compound, space group, theory, CBM effective mass [m_0]
MnO5Zn4, "P3m1, #156", ML-r2SCAN+U, 0.224